Formula & Space group & Theory & Elastic modulus c$_{44}$ [GPa] \\
\hline
Ba4Ca3Mg3Sn4 & Cm & ML-r²SCAN & 22.3 \\
NiTiHf & P$\bar{6}$2m & ML-r²SCAN & 50.5 \\
GaMn$_6$LaGe$_5$ & Amm2 & ML-r²SCAN & 57.9 \\
Ag4FeF & P4/mmm & ML-r²SCAN & 29.1 \\